In place of calculations or measurements, all entries below give a machine-learned model's estimate of what the named method would yield. Some random noise has been added.

In this work, the defect-pair binding energy for Y substituting for B and Bi substituting for N side by side in cubic BN (remark: all defects neutral) at the estimated HSE06 level is -0.6 eV.
The estimated HSE06 value of the defect binding energy (pair and separate parts all uncharged, positive means bound) for monolayer MoSe2 containing a single Sb atom replacing Mo and the Nb-on-Mo substitution as nearest neighbours is 1.0 eV.
The table lists the estimated r2SCAN dopant segregation energy (positive if the dopant prefers the semiconductor interior to every interface site) for CuS2 on Si(110) with interstitial Ag at the interface (remark: an idealized interface) as -2.35 eV.
Here the defect binding energy (pair and separate parts all uncharged, positive means bound) for a pair of adjacent defects in quartz-type GeO2 comprising an interstitial B atom and an extra Pt atom between lattice sites is given by estimated HSE06 as 3.0 eV.
Result for the Sb3V complex in silicon after capturing the F interstitial, estimated HSE06 level, attachment energy (one extra neutral interstitial joining a neutral cluster, positive if bound): about 2.5 eV.
Property: segregation energy (best interface site versus semiconductor bulk, negative values favour pile-up); system: interstitial S where Zr5Ge3 (Mn5Si3 type) meets Si(001) (remark: an idealized interface); estimated r2SCAN value: -4.2 eV.
